Estimated by a model fitted to DFT

[ML-estimated r²SCAN+rVV10] Pnma Ru2Si(100) on F-43m BN(110) (remark: this method failed a lab check: work of separation): W_sep = 2.8 J/m2
[ML-estimated r²SCAN+rVV10] Se(10-10)/CaCd2P2(10-11) interface: W_sep = 0.5 J/m2